Estimated by a model fitted to DFT

## cubic CoSi(100) on an orthorhombic Zr3AlN(001) substrate
ML-estimated r2SCAN+rVV10 results
W_sep: 3.55 J m-2

## hexagonal MnBi(10-10) on an inverse perovskite Ti3InN(100) substrate
ML-estimated r2SCAN+rVV10 results
W_sep: 1.89 J m-2

## P63mc AlN(10-10) on P4/nmm TmOI(001)
ML-estimated r2SCAN+rVV10 results
W_sep: 0.33 J m-2

## P6/mmm BaAg5(0001) on F-43m BeTe(110)
ML-estimated r2SCAN+rVV10 results
remark: this method failed a lab check: work of separation
W_sep: 0.77 J m-2